At the ML-r2SCAN level, the Pt–Hf antisite pair in Hf₂Pt₂Co [P4/nmm, tetragonal] (charge: 0) shows an energy required to interchange two atoms on nearby lattice sites of 2.4 eV.

At the ML-r²SCAN+rVV10 level, Bi and In on each other's sites in InGe2BiAs2S7 [Cmc21] (charge: 0) shows an energy required to interchange two atoms on nearby lattice sites of 0.1 eV.

At the ML-r2SCAN level, the Sb–Sc antisite pair in Sc₄SbN₃ [P6₃/mmc, hexagonal] (charge: 0) shows an energy required to interchange two atoms on nearby lattice sites of 5.3 eV.

According to ML-r2SCAN, the In–Y antisite pair in In₅PtY₃ [P-62m, hexagonal] (charge: 0) has an energy required to interchange two atoms on nearby lattice sites of 2.3 eV.

According to ML-r²SCAN+rVV10, the Mg–Zn antisite pair in ordered Mg₀.₅Zn₀.₅Te [I-42d, tetragonal] (charge: 0) has an energy required to interchange two atoms on nearby lattice sites of 0.0 eV.

At the ML-r2SCAN level, As and Se on each other's sites in Al5As3Se3 [Pmm2] (charge: 0) shows an energy required to interchange two atoms on nearby lattice sites of 0.9 eV.

According to ML-r2SCAN, Ba and P on each other's sites in Ba3In2P4 [C2/c] (charge: 0) has an energy required to interchange two atoms on nearby lattice sites of 3.8 eV.

At the ML-r²SCAN+rVV10 level, the Cu–Sn antisite pair in SnCuLaS₃ [Pnma, orthorhombic] (charge: 0) shows an energy required to interchange two atoms on nearby lattice sites of 1.5 eV.

At the ML-r2SCAN level, Te and Ta on each other's sites in TaTe [P-6m2] (charge: 0) shows an energy required to interchange two atoms on nearby lattice sites of 3.4 eV.

At the ML-r²SCAN+rVV10 level, the As–Bi antisite pair in bismuth arsenide (BiAs) [P6₃mc, hexagonal] (charge: 0) shows an energy required to interchange two atoms on nearby lattice sites of 0.4 eV.

According to ML-r2SCAN, the Au–Ta antisite pair in Au₃Ta₅ [I4/mcm, tetragonal] (charge: 0) has an energy required to interchange two atoms on nearby lattice sites of 1.0 eV.

At the ML-r2SCAN level, the La–Y antisite pair in Y₃La₅O₁₂ [I2₁2₁2₁, orthorhombic] (charge: 0) shows an energy required to interchange two atoms on nearby lattice sites of -0.2 eV.

At the ML-r²SCAN+rVV10 level, the Ga–Cd antisite pair in Ga₄CdSb₄O [R3m, rhombohedral] (charge: 0) shows an energy required to interchange two atoms on nearby lattice sites of 0.7 eV.

According to ML-r²SCAN+U, the Li–P antisite pair in LiMo₂P₃O₁₂ [C2, monoclinic] (charge: 0) has an energy required to interchange two atoms on nearby lattice sites of 3.1 eV.

According to ML-r2SCAN, Zn and Hf on each other's sites in ZnHf2O5 [P63/mmc] (charge: 0) has an energy required to interchange two atoms on nearby lattice sites of 1.0 eV.

At the ML-r2SCAN level, the Bi–La antisite pair in Ti₃Bi₂La₂O₁₂ [Pc, monoclinic] (charge: 0) shows an energy required to interchange two atoms on nearby lattice sites of 0.3 eV.

At the ML-r2SCAN level, the Si–Hf antisite pair in HfSi₂B₄ [Immm, orthorhombic] (charge: 0) shows an energy required to interchange two atoms on nearby lattice sites of 3.1 eV.

At the ML-r2SCAN level, the Dy–As antisite pair in Dy₅AsS₅ [C2/m, monoclinic] (charge: 0) shows an energy required to interchange two atoms on nearby lattice sites of 6.1 eV.

At the ML-r2SCAN level, the Th–Si antisite pair in ThSrSi₃ [I4mm, tetragonal] (charge: 0) shows an energy required to interchange two atoms on nearby lattice sites of 3.3 eV.

According to ML-r2SCAN, La and Si on each other's sites in La2YSi3 [Pca21] (charge: 0) has an energy required to interchange two atoms on nearby lattice sites of 3.7 eV.

At the ML-r2SCAN level, the Li–Ir antisite pair in Ir₇Sn₇NiAlLi₁₆ [P3m1, trigonal] (charge: 0) shows an energy required to interchange two atoms on nearby lattice sites of 0.3 eV.

According to ML-r2SCAN, Cu and Ag on each other's sites in Mg10Zn5In16Cu2Ag [P4/mmm] (charge: 0) has an energy required to interchange two atoms on nearby lattice sites of -0.1 eV.

At the ML-r²SCAN+rVV10 level, As and Fe on each other's sites in FeSiAsP [Pccn] (charge: 0) shows an energy required to interchange two atoms on nearby lattice sites of 3.7 eV.

According to ML-r2SCAN, the Yb–Ag antisite pair in AgYbBaS₃ [C2/m, monoclinic] (charge: 0) has an energy required to interchange two atoms on nearby lattice sites of 0.4 eV.

According to ML-r2SCAN, the Ni–Sr antisite pair in NiZrMgSrN [R-3, rhombohedral] (charge: 0) has an energy required to interchange two atoms on nearby lattice sites of 4.2 eV.

According to ML-r²SCAN+rVV10, Cl and N on each other's sites in C2H6ClCuN7 [P21/c] (charge: 0) has an energy required to interchange two atoms on nearby lattice sites of 0.8 eV.

According to ML-r2SCAN, Sc and Y on each other's sites in Y3ScCSb2 [Immm] (charge: 0) has an energy required to interchange two atoms on nearby lattice sites of 0.3 eV.

According to ML-r2SCAN, B and Ni on each other's sites in Hf5Zr9Ni6B7N12 [Pmmm] (charge: 0) has an energy required to interchange two atoms on nearby lattice sites of 2.4 eV.

According to ML-r2SCAN, the Ga–Y antisite pair in GaYO₃ [Pnma, orthorhombic] (charge: 0) has an energy required to interchange two atoms on nearby lattice sites of 2.9 eV.

According to ML-r2SCAN, the In–Ag antisite pair in BiIn₄Ag [C2/m, monoclinic] (charge: 0) has an energy required to interchange two atoms on nearby lattice sites of 0.3 eV.

At the ML-r2SCAN level, the Ge–Rh antisite pair in Ge₂Rh₇ [R-3m, rhombohedral] (charge: 0) shows an energy required to interchange two atoms on nearby lattice sites of 1.0 eV.

According to ML-r2SCAN, the Zn–Y antisite pair in Zn₄MgY [P6/mmm, hexagonal] (charge: 0) has an energy required to interchange two atoms on nearby lattice sites of 2.4 eV.